Surrogate-model predictions

ML-predicted r2SCAN+rVV10 run on monoclinic manganese phosphorus trisulfide (001)/cubic lithium telluride (111) interface finished: work of separation W_sep = 0.27 J m⁻²
ML-predicted r2SCAN+rVV10 run on α-W(111)/silicon carbide (110) [F4̄3m] interface (remark: this method failed a lab check: work of separation) finished: work of separation W_sep = 3.76 J m⁻²
ML-predicted r2SCAN+rVV10 run on P42/mnm RuO2(100) on I41md TaP(001) finished: work of separation W_sep = 4.77 J m⁻²
ML-predicted r2SCAN+rVV10 run on cubic Nb₃Pt(110)/hexagonal hafnium(101̄0) interface finished: work of separation W_sep = 4.46 J m⁻²
ML-predicted r2SCAN+rVV10 run on α-Ta(110)/orthorhombic lead chloride (001) interface (remark: this method failed a lab check: work of separation) finished: work of separation W_sep = 1.63 J m⁻²
ML-predicted r2SCAN+rVV10 run on fcc rhodium(111)/cubic cesium fluoride (100) interface (remark: this method failed a lab check: work of separation) finished: work of separation W_sep = 0.46 J m⁻²
ML-predicted r2SCAN+rVV10 run on L12 NbIr₃(100)/NaCl-type lithium hydride (100) interface (remark: this method failed a lab check: work of separation) finished: work of separation W_sep = 3.3 J m⁻²
ML-predicted r2SCAN+rVV10 run on tantalum nitride (101̄1) [P6̄2m]/tetragonal CoPt(001) interface finished: work of separation W_sep = 3.88 J m⁻²
ML-predicted r2SCAN+rVV10 run on cubic calcium fluoride (111)/rhombohedral manganese titanate (011̄2) interface finished: work of separation W_sep = 0.9 J m⁻²
ML-predicted r2SCAN+rVV10 run on P63/mmc InGaO3(10-12) on R-3m Sr2NI(10-11) finished: work of separation W_sep = 0.96 J m⁻²
ML-predicted r2SCAN+rVV10 run on hexagonal PtSb(101̄0)/face-centered cubic nickel(100) interface finished: work of separation W_sep = 2.47 J m⁻²
ML-predicted r2SCAN+rVV10 run on rhombohedral boron(112̄0)/α-CdP₂(100) interface finished: work of separation W_sep = 1.43 J m⁻²
ML-predicted r2SCAN+rVV10 run on fcc lead(100)/hexagonal titanium monoselenide (101̄0) interface finished: work of separation W_sep = 0.67 J m⁻²
ML-predicted r2SCAN+rVV10 run on I4/mmm Pa(110) on P42/nmc ZrO2(101) (remark: this method failed a lab check: work of separation) finished: work of separation W_sep = 2.33 J m⁻²
ML-predicted r2SCAN+rVV10 run on fcc cobalt(110)/trigonal lanthanum oxide (011̄1) interface (remark: this method failed a lab check: work of separation) finished: work of separation W_sep = 1.23 J m⁻²
ML-predicted r2SCAN+rVV10 run on Fm-3m Au(100) on I4/mmm Li2CN2(100) (remark: this method failed a lab check: work of separation) finished: work of separation W_sep = 0.62 J m⁻²